Q: What does ML-r²SCAN+rVV10 with HSE06 band edges give for Fd-3m Ca2Ta2O7(110) on F-43m AlP(110)?
A: The valence band discontinuity ΔE<sub>v</sub> (positive if higher in Ca<sub>2</sub>Ta<sub>2</sub>O<sub>7</sub>) is -1.3 eV.